Formula & Space group & Method & Result \\
\hline
CuMgAlO$_3$ & Cm & ML-r2SCAN and r2SCAN+rVV10 & ε$_{ionic}$ 4.04 \\
TiIr4Zn & F-43m & ML-DFT-r2SCAN & J$_s$ 0.067 T \\
Y2ScTe4 & C2/m & ML-r2SCAN+rVV10 & bulk modulus under hydrostatic loading 44 GPa \\
NaVWO$_6$ & P-31c & ML-DFT-HSE06 & predicted E$_g$ (with SOC) 3.32 eV \\